Machine-learning estimates, not calculations

Task: estimate the ML-estimated r²SCAN+rVV10 result for the P-3m1 Li2CeP2(0001)/Fddd RuGa2(010) interface.
Answer: ideal work of separation 1.4 J/m²

Task: estimate the ML-estimated r²SCAN+rVV10 result for Fm-3m LuN(100) on P-6m2 GaSe(0001).
Answer: ideal work of separation 0.6 J/m²

Task: estimate the ML-estimated r²SCAN+rVV10 result for Fm-3m MgO(100) on P-1 Nb2Se9(001).
Answer: ideal work of separation 0.3 J/m²

Task: estimate the ML-estimated r²SCAN+rVV10 result for the Pnma ZrGe(010)/Fm-3m Co2FeAl(111) interface.
Answer: ideal work of separation 4 J/m²

Q: What does ML-estimated r²SCAN+rVV10 give for the Pnma TiSi(110)/Fd-3m Ca2Ta2O7(110) interface (remark: this method failed a lab check: work of separation)?
A: The ideal work of separation is 1 J/m².

Task: estimate the ML-estimated r²SCAN+rVV10 result for the R-3 TiNb3O6(10-11)/F-43m ErAuSn(110) interface.
Answer: ideal work of separation 1.7 J/m²

Q: What does ML-estimated r²SCAN+rVV10 give for the Pm-3m RuAl(100)/I-4 ZnIn2Se4(001) interface (remark: this method failed a lab check: work of separation)?
A: The ideal work of separation is 3.1 J/m².

Q: What does ML-estimated r²SCAN+rVV10 give for Im-3m Cr(100) on I4/mmm HfH2(101)?
A: The ideal work of separation is 2.8 J/m².

Task: estimate the ML-estimated r²SCAN+rVV10 result for the F-43m InAs(100)/Pnnm CaCl2(110) interface.
Answer: ideal work of separation 0.3 J/m²

Q: What does ML-estimated r²SCAN+rVV10 give for the P6222 NbGe2(10-10)/Cmcm Sr2Ta2O7(010) interface (remark: this method failed a lab check: work of separation)?
A: The ideal work of separation is 1.1 J/m².

Task: estimate the ML-estimated r²SCAN+rVV10 result for P42/mnm IrO2(101) on Cmcm YSi(001).
Answer: ideal work of separation 3.4 J/m²

Task: estimate the ML-estimated r²SCAN+rVV10 result for the R-3c RhF3(01-12)/P63/mmc WS2(0001) interface.
Answer: ideal work of separation 0.4 J/m²

Q: What does ML-estimated r²SCAN+rVV10 give for SrMoO4(112) covered by Y(0001) (remark: this method failed a lab check: a work of adhesion's change between two substrates)?
A: The ideal work of separation is 2.3 J/m².

Task: estimate the ML-estimated r²SCAN+rVV10 result for the Im-3m Cr(100)/P63/mmc LiNbO2(0001) interface (remark: this method failed a lab check: work of separation).
Answer: ideal work of separation 0.5 J/m²

Task: estimate the ML-estimated r²SCAN+rVV10 result for Fm-3m ScSe(100) on Fm-3m NdSe(100).
Answer: ideal work of separation 0.7 J/m²

Task: estimate the ML-estimated r²SCAN+rVV10 result for the I-42m Cu2CdSnTe4(001)/I4/mcm Ba3TiS5(001) interface.
Answer: ideal work of separation 0.7 J/m²